Estimated by a model fitted to DFT

When trigonal Cs2PtC2 (10-10) grown on cubic silicon (100) is calculated with ML-estimated r²SCAN+rVV10, the work of separation is 0.6 J/m².

When hexagonal lanthanum fluoride selenide (10-12) grown on cubic barium fluoride (111) is calculated with ML-estimated r²SCAN+rVV10, the work of separation is 0.8 J/m².

When monoclinic CuAl (001) grown on fluorite thorium dioxide (111) is calculated with ML-estimated r²SCAN+rVV10 (remark: this method failed a lab check: work of separation), the work of separation is 1.2 J/m².

We ran ML-estimated r²SCAN+rVV10 on hexagonal ruthenium (10-11) grown on fcc gold (100) and found that its work of separation is 3.5 J/m².

When bcc potassium (111) grown on bcc tungsten (111) is calculated with ML-estimated r²SCAN+rVV10, the work of separation is 1.3 J/m².

We ran ML-estimated r²SCAN+rVV10 on L12 VRh3 (110) grown on tetragonal calcium hydride chloride (001) (remark: this method failed a lab check: work of separation) and found that its work of separation is 0.7 J/m².

When cubic copper(I) chloride (100) grown on monoclinic lanthanum disilicate (011) is calculated with ML-estimated r²SCAN+rVV10, the work of separation is 1.1 J/m².

We ran ML-estimated r²SCAN+rVV10 on tetragonal titanium diantimonide (110) grown on rhombohedral Bi2Te2Se (0001) (remark: this method failed a lab check: work of separation) and found that its work of separation is 0.5 J/m².

When hexagonal niobium diselenide (0001) grown on tetragonal yttrium tetraboride (100) is calculated with ML-estimated r²SCAN+rVV10, the work of separation is 1.5 J/m².

We ran ML-estimated r²SCAN+rVV10 on orthorhombic Ru2Si (010) grown on trigonal Hf2N2S (01-11) (remark: this method failed a lab check: work of separation) and found that its work of separation is 2 J/m².

When hexagonal Ti2GaC (0001) grown on rhombohedral RbTmO2 (10-14) is calculated with ML-estimated r²SCAN+rVV10 (remark: this method failed a lab check: work of separation), the work of separation is 1.9 J/m².

We ran ML-estimated r²SCAN+rVV10 on monoclinic hafnium triselenide (001) grown on cubic indium arsenide (110) and found that its work of separation is 0.2 J/m².

We ran ML-estimated r²SCAN+rVV10 on C49 zirconium disilicide (001) grown on orthorhombic As2SO6 (001) (remark: this method failed a lab check: work of separation) and found that its work of separation is 1 J/m².

We ran ML-estimated r²SCAN+rVV10 on monoclinic indium tantalate (010) grown on orthorhombic dicalcium stannide (100) and found that its work of separation is 1.7 J/m².

When rhombohedral RbHoS2 (10-14) grown on tetragonal silver indium selenide (110) is calculated with ML-estimated r²SCAN+rVV10, the work of separation is 0.5 J/m².

When cubic MgAu (110) grown on cubic zirconium carbide (100) is calculated with ML-estimated r²SCAN+rVV10, the work of separation is 1.6 J/m².

When copper (111) on a Si-terminated trimolybdenum silicide (110) substrate is calculated with ML-estimated r²SCAN+rVV10 (remark: this method has passed no lab check, and failed one on pairs that react), the work of separation is 3.1 J/m².

We ran ML-estimated r²SCAN+rVV10 on Fd-3m Bi2Ir2O7(111) on P-421m BaSe3(100) (remark: this method failed a lab check: work of separation) and found that its work of separation is 1.1 J/m².

When Fd-3m CoAl2O4(110) on P31c Si3N4(10-10) is calculated with ML-estimated r²SCAN+rVV10, the work of separation is 3.4 J/m².

We ran ML-estimated r²SCAN+rVV10 on fcc platinum (111) grown on trigonal BaMg2Bi2 (10-11) (remark: this method failed a lab check: work of separation) and found that its work of separation is 1.9 J/m².

When cubic niobium-tin (110) grown on monoclinic Pt5Se4 (001) is calculated with ML-estimated r²SCAN+rVV10, the work of separation is 3.5 J/m².

When R-3c NaNO3(10-11) on R-3 Ba2BiSbO6(11-20) is calculated with ML-estimated r²SCAN+rVV10, the work of separation is 0.5 J/m².

We ran ML-estimated r²SCAN+rVV10 on cubic LaPb3 (100) grown on trigonal discandium carbide (10-10) and found that its work of separation is 1.7 J/m².

When P63/mmc Ti(0001) on P-6m2 ZrTe(10-11) is calculated with ML-estimated r²SCAN+rVV10, the work of separation is 3.2 J/m².